Estimates, from a fitted model

# ML-estimated volume per atom [Å³]; ML-estimated highest phonon frequency [cm-1]
K0.5Cs0.5Br: 40.1 109
MnHoF6: 14.48 663
Sn3Nd2BaO10: 13.73 724
NP: 13.00 961
Nb0.04Zr0.96: 23.1 184
Ga0.51Ni1.49P2S6: 19.44 618
Mo7Nb: 15.75 277
Sc4CuH8C4N2: 9.22 2546